Surrogate-model predictions

| crystal | method | remark | work of separation (WoS) [J/m²] |
|---|---|---|---|
| Fm-3m ScSe(100) on Fm-3m Rb2S(111) | ML-predicted r2SCAN+rVV10 | this method failed a lab check: work of separation | 0.19 |
| tungsten diselenide (0001) [P6₃/mmc] on top of indium fluoride (011̄2) [R3̄c] | ML-predicted r2SCAN+rVV10 | - | 0.29 |
| palladium sulfide (101) [P4₂/m] on top of magnesium chloride (0001) [P3̄m1] | ML-predicted r2SCAN+rVV10 | - | 0.2 |
| scandium diboride (101̄1) [P6/mmm] on top of pentamolybdenum trisilicide (110) [I4/mcm] | ML-predicted r2SCAN+rVV10 | - | 3.83 |